Machine-learning estimates, not calculations

Formula, Symmetry, System, Method, Remark, Result
α-quartz SiO2, -, single H interstitial paired with the V_O defect at nearest-neighbour distance, estimated HSE06, shallow levels aren't counted, (0/-1) level measured from the valence band maximum 5.58 eV
HfZrO4, Pc, "nearest-neighbor pair of a missing O atom and substitutional Ba on the Zr sublattice, an ordered alloy", ML-estimated HSE06, shallow levels aren't counted, (+2/0) level measured from the valence band maximum 1.14 eV